| Compound | Method | Remark | Formation energy per atom (E$_{form}$) [eV/atom] |
|---|---|---|---|
| amorphous germanium-arsenic-tellurium-sulfur (40 at.% Ge, 12 at.% As, 14 at.% Te and 34 at.% S) | ML-r2SCAN+rVV10 | a learned potential made the glass | -0.1 |
| amorphous Hf$_{24}$Zr$_{7.1}$La$_{2.7}$O$_{66.2}$ | ML-r2SCAN+rVV10 | a learned potential made the glass | -3.7 |